Within ML-r²SCAN, IrPb on amorphous HfSiO4 (remark: a learned potential made the glass; this method failed a lab check) is found to have a Φm,eff of 4.29 eV.
Within ML-r²SCAN, Ru₃Pt on ZrO₂, with 2 interfacial O atoms per nm² (remark: a learned potential made the glass; this method failed a lab check) is found to have a Φm,eff of 4.86 eV.
Cr₃Ir on ZrO₂, with 2 interfacial O atoms per nm² was studied in ML-r²SCAN (remark: a learned potential made the glass; this method failed a lab check), where its Φm,eff equals 4.30 eV.
Pd₃W on Al₂O₃ was studied in ML-r²SCAN (remark: a learned potential made the glass; this method failed a lab check), where its Φm,eff equals 4.67 eV.
Within ML-r²SCAN, crystalline MoTiN₂ on Al₂O₃ (remark: a learned potential made the glass; this method failed a lab check) is found to have a Φm,eff of 3.54 eV.
Within ML-r²SCAN, largely disordered Mg on Al₂O₃ (remark: a learned potential made the glass; this method failed a lab check) is found to have a Φm,eff of 3.30 eV.
Within ML-r²SCAN, largely disordered Al₃Cu on ZrO₂, with 4.5 interfacial O atoms per nm² (remark: a learned potential made the glass; this method failed a lab check) is found to have a Φm,eff of 3.54 eV.
crystalline TcNbC₂ on ZrO₂, with 7 interfacial O atoms per nm² was studied in ML-r²SCAN (remark: a learned potential made the glass; this method failed a lab check), where its Φm,eff equals 4.32 eV.
crystalline CuRh on Al₂O₃, with 7 interfacial O atoms per nm² was studied in ML-r²SCAN (remark: a learned potential made the glass; this method failed a lab check), where its Φm,eff equals 6.37 eV.
Within ML-r²SCAN, Hf₃Sn on Al₂O₃ (remark: a learned potential made the glass; this method failed a lab check) is found to have a Φm,eff of 3.79 eV.
Within ML-r²SCAN, Rh3Ir on amorphous Al2O3 with 7 O/nm² between them (remark: a learned potential made the glass; this method failed a lab check) is found to have a Φm,eff of 6.31 eV.
Within ML-r²SCAN, SnZr on Al₂O₃ (remark: a learned potential made the glass; this method failed a lab check) is found to have a Φm,eff of 3.98 eV.
Mn₃Ru on Al₂O₃ was studied in ML-r²SCAN (remark: a learned potential made the glass; this method failed a lab check), where its Φm,eff equals 4.33 eV.
Zr₃Cr on HfO₂ was studied in ML-r²SCAN (remark: a learned potential made the glass; this method failed a lab check), where its Φm,eff equals 3.51 eV.
ZnIn on HfO₂ was studied in ML-r²SCAN (remark: a learned potential made the glass; this method failed a lab check), where its Φm,eff equals 3.89 eV.
Pt₃Ni on ZrO₂, with 4.5 interfacial O atoms per nm² was studied in ML-r²SCAN (remark: a learned potential made the glass; this method failed a lab check), where its Φm,eff equals 5.70 eV.